formula, symmetry, case, theory, remark, result
Pmmn Cu3Al(001) on I4/mcm Cr5B3(001), -, -, ML-r2SCAN+rVV10, -, contact potential 0.01 eV
K3TaS4, Pnma, -, ML-r2SCAN+rVV10 and r2SCAN, -, highest polar LO phonon frequency 451 cm-1
ZnInAsS, I4mm, at 300 K, ML-DFT (r2SCAN), -, coherence contribution to lattice thermal conductivity in percent 0.9
Mn2 O6 Zr1, "C2/m, no. 12", -, ML-r2SCAN+U, -, fractional change in magnetic moment per fractional change in volume 0.46
F2 Hg3 Se2, "I213, no. 199", -, ML-DFT (r2SCAN), -, ionic dielectric constant ε_ion 18.4
Ga6 Mg1 Na4 Pd7 Zr1, "Imm2, no. 44", -, ML-DFT (r2SCAN), -, hydrostatic bulk modulus 77 GPa
Al1 B1 Ba1 O4, "P-1, no. 2", -, ML-DFT (r2SCAN), -, predicted derivative of the smallest direct gap with respect to ln V -4.23 eV
Cd4 Cs1 Cu2 Li1 O3 P2, "P21/m, no. 11", -, ML-DFT (r2SCAN), -, E_coh per atom 3.19 eV per atom
MgB2(0001) [P6/mmm] grown on PbZrO3(001) [Pbam], -, -, ML-r2SCAN+rVV10, -, shortest nearest-neighbor distance across the interface 1.75 Å
Sc2 Se3, "Fddd, no. 70", "substitutional Zr impurity at the Sc site, in the growth that favours it most", ML-r2SCAN+rVV10 with HSE06 band edges, further charges may be stable, defect formation energy at the valence band maximum (q = +1) -1.14 eV
Cu2 Ti2 Zn1, "P4/mmm, no. 123", -, ML-DFT (r2SCAN), -, charge-current spin polarization P_j -8 %
RbCo(SeO4)2, P-1, -, ML-r2SCAN+U, -, predicted derivative of the smallest direct gap with respect to ln V -0.04 eV
Ir6GaAl5, Cmmm, -, ML-DFT (r2SCAN), -, θ_D 408 K
Cu2 Ni1 Si1, "Cmce, no. 64", -, ML-DFT (r2SCAN), -, spectral reflectance R(λ) at 450 nm 49.9 %
Nb1 O16 Sb3 Tl4, "Fmmm, no. 69", -, ML-DFT (r2SCAN), -, hole polaron binding energy 187 meV
Ge3 H2 I2 O3, "C2/m, no. 12", (20-1)-oriented surface, ML-DFT (r2SCAN), -, energy of filled surface states above the top of the valence band 0.195 eV
Rb3Y2TiTe6, C2/m, -, ML-r2SCAN+rVV10, -, volumetric mass density 4.91 g/cm³
Co2 Mo3 Si1, "Fd-3m, no. 227", -, ML-DFT (r2SCAN), -, zero-point energy 40.5 meV atom⁻¹
Ge3 Nb2 Pd9 Pt4 Sb3, "Pmc21, no. 26", -, ML-DFT (r2SCAN), -, C33 215 GPa
Zn4Au3, Immm, -, ML-DFT (r2SCAN), -, interband ε_2 at 0.75 eV 50.9
As1 Ga1 O10 Sn1 W2, "P21, no. 4", -, ML-r2SCAN shifted to the HSE06 gap, -, direct optical absorption onset E_onset at 10 μm⁻¹ 3.51 eV
Y2Ir2O7, Cmc21, -, ML-DFT (r2SCAN), -, net spin moment 0.002 μB/atom
Ni2Si(001) [Pnma] grown on MgCu2(100) [Fd-3m], -, -, ML-r2SCAN+rVV10, -, shortest nearest-neighbor distance across the interface 2.31 Å
Ca4In3Sn2As3Ir8, P3m1, -, ML-DFT (r2SCAN), -, predicted electronic band gap E_g with SOC included 0.00 eV
K2 O8 P2 Te1, "P4bm, no. 100", -, ML-DFT (r2SCAN), -, vibrational free energy at 600 K -44 meV atom⁻¹
Br6 O1 Sr4, "P63mc, no. 186", -, ML-r2SCAN+rVV10 and r2SCAN, -, longitudinal piezoelectric e constant maximised over direction 0.17 C m⁻²
PaC, Fm-3m, (110) surface, ML-DFT (r2SCAN), -, isotropic surface stress f (tensile positive) 1.98 N/m
Cu2 Ir3 Y1, "P6/mmm, no. 191", -, ML-DFT (r2SCAN), -, energy of the lowest plasmon mode 13.8 eV
Be2 Ge1 P4 Si1, "I-4, no. 82", -, ML-DFT (r2SCAN), -, effective mass of conduction electrons within the a–b plane 0.31 m0
Cs4NbSb3Te4O24, P2/c, -, ML-r2SCAN shifted to the HSE06 gap, -, predicted energy difference ΔE (absorption onset minus band gap) 0.616 eV
Pr(0001) [P63/mmc] grown on Mg(0001) [P63/mmc], -, -, ML-r2SCAN+rVV10, -, contact potential -0.50 eV
BaSrY3As2Pd6, Imm2, -, ML-DFT (r2SCAN), -, R_min at the reflectivity dip 38.6 %